Calculated results with some random noise added

According to approximate HSE06, Nb on Zr's site next to Si on Zr's site in monoclinic ZrO2 (remark: some electrons of Si_Zr(-2) may be the host's own) has an energy lowering upon pairing, Nb_Zr(-1) + Si_Zr(-2) → Nb_Zr–Si_Zr(-3) of -0.37 eV. At the approximate HSE06 level, La at a Hf site beside C substituting for O in polar orthorhombic HfO2 shows a neutral complex dissociation energy of 2.6 eV. According to approximate HSE06, the nearest-neighbour pair of a single Ge atom replacing Si and Ga at a site normally held by Si in alpha-quartz SiO2 has an energy lowering upon pairing, Ga_Si(+1) + Ge_Si(0) → Ga_Si–Ge_Si(+1) of -0.03 eV. According to approximate HSE06, the 1NN complex of Nb at a site normally held by Sn with the In-on-Sn substitution in cassiterite (SnO2) has a E_B (neutral) of 2.98 eV. According to approximate HSE06, a single Ga vacancy and the Fe_Ga substitutional defect side by side in wurtzite GaN [P63mc] has a ε(0/-1) − E_V of 1.31 eV. According to approximate HSE06, Y replacing an Al atom next to a vacancy on the Al site in wurtzite AlN [P63mc] (remark: Y_Al–v_Al can rearrange into a lower defect) has a ε(-1/-2) − E_V of 1.76 eV. According to approximate HSE06, a complex of nitrogen substituting for oxygen and tin on the indium site in InGaZnO4 [P2/m] (an ordered alloy) has a binding energy for all-neutral constituents of 1.58 eV. At the approximate HSE06 level, substitutional N on the O site paired with N occupying one O site at nearest-neighbour distance in monoclinic Ga2O3 shows a neutral-state association energy of 1.77 eV.